Machine-learning estimates, not calculations

| Formula | Theory | Remark | Work of separation [J/m^2] |
|---|---|---|---|
| Pnma Sr3SiO (100) with a C2/m Ta2Te3 (20-1) overlayer | ML-estimated r2SCAN+rVV10 | this method failed a lab check: work of separation | 0.99 |
| F-43m SiGe(110) on Pnma Sb2Se3(101) | ML-estimated r2SCAN+rVV10 | - | 0.86 |
| P6/mmm YbSi2 (10-11) with a P6_3/mmc TaS2 (0001) overlayer | ML-estimated r2SCAN+rVV10 | - | 1.13 |
| P-1 HfZrO4 (001) [baddeleyite (001)] with a Fdd2 Y3Ge5 (010) overlayer | ML-estimated r2SCAN+rVV10 | this method failed a lab check: work of separation | 1.32 |
| Fm-3m Pt(111) on Fm-3m Co2MnAl(100) | ML-estimated r2SCAN+rVV10 | - | 5.32 |
| Pca2_1 PtGeSe (010) with a P6_3/mmc SrCuAs (10-10) overlayer | ML-estimated r2SCAN+rVV10 | - | 1.04 |
| P4/mmm PdHg (101) with a Fm-3m TiC (100) overlayer | ML-estimated r2SCAN+rVV10 | - | 1.58 |
| P6_3/mcm Ta5N6 (0001) with a Pm-3m BaMoO3 (111) overlayer | ML-estimated r2SCAN+rVV10 | - | 2.79 |
| P6/mmm AlB2(0001) on I41/amd Sn(100) | ML-estimated r2SCAN+rVV10 | - | 1.21 |
| R-3m B13C2(01-12) on I4/mmm RbAgO(101) | ML-estimated r2SCAN+rVV10 | this method failed a lab check: work of separation | 1.39 |
| Cmcm NiB (111) with a P4/mbm Nb3B2 (100) overlayer | ML-estimated r2SCAN+rVV10 | - | 4.31 |
| Fm-3m La (100) with an Im-3m Cs (110) overlayer | ML-estimated r2SCAN+rVV10 | - | 0.37 |